| crystal | space group | system | theory | remark | result |
|---|---|---|---|---|---|
| PbCd2O4 | Pbam | (130) surface | ML-RPBE | - | E_ads(H) from RPBE -1.33 eV |
| K0.5Ag0.5TaO3/Ba0.5Pb0.5Zr0.75Ti0.25O3 heterostructure on a (001) KNbO3 substrate | - | - | an ML model of a dielectric-dependent hybrid with spin–orbit coupling | this method failed a lab check | VBO (K0.5Ag0.5TaO3 − Ba0.5Pb0.5Zr0.75Ti0.25O3) -0.59 eV |
| rhombohedral Cu3Co6Mg4La2 | R-3m | - | ML-DFT-r2SCAN | - | estimated bandgap energy 0.00 eV |
| Cmcm ZrSi(010) deposited on Pm-3m BaSnO3(110) | - | - | ML-r2SCAN+rVV10 | this method failed a lab check | ideal work of separation 2.18 J/m² |
| SiC(110) (zinc blende type)–RuAl(110) interface | - | - | ML-r2SCAN+rVV10 with HSE06 band edges | - | n-type Schottky barrier 0.68 eV |
| non-crystalline SiO2–Al2O3–B2O3 (70.1 mol% SiO2, 24.7 mol% Al2O3, 5.2 mol% B2O3) | - | - | ML-r2SCAN+rVV10 | a learned potential made the glass | Young's modulus of elasticity 77 GPa |
| wolframite-type MgWO4(010)–TiN(001) interface | - | - | ML-r2SCAN+rVV10 | this method failed a lab check | ideal work of separation 0.81 J/m² |
| amorphous Se89Y11 oxide | - | - | ML-DFT-r2SCAN | a learned potential made the glass | formation energy per atom (ΔEf) -1.66 eV/atom |
| tantalum containing dissolved titanium at 900 kelvin | - | - | ML-DFT-r2SCAN | - | Gibbs free energy of grain boundary segregation -0.40 eV |
| orthorhombic PdMg2O4 | Imma | - | ML-DFT-r2SCAN | - | electronic part of the relative permittivity (εel) 4.95 |
| tetragonal Sr3As6Pd7Pt14 | I4/mmm | - | ML-DFT-r2SCAN | - | estimated bandgap energy 0.00 eV |
| monoclinic WSm2O6 | P2/c | (013) facet | ML-DFT-r2SCAN | 4f levels left out | ionisation energy 6.48 eV |